According to an ML model of a learned potential, non-crystalline S<sub>70</sub>Si<sub>19</sub>As<sub>11</sub> has a specific mass of 1.99 g/cm³.

According to an ML model of a learned potential, a-Si–Ta–O–N (28.5 at.% Si, 4.6 at.% Ta, 63.5 at.% O and 3.3 at.% N) has a specific mass of 2.94 g/cm³.

At the ML model of a learned potential level, amorphous Sb20Si4Te64As12 shows a specific mass of 5.70 g/cm³.

According to an ML model of a learned potential, non-crystalline Si<sub>0.94</sub>Sc<sub>0.06</sub>O<sub>1.09</sub>N<sub>0.59</sub> has a specific mass of 2.64 g/cm³.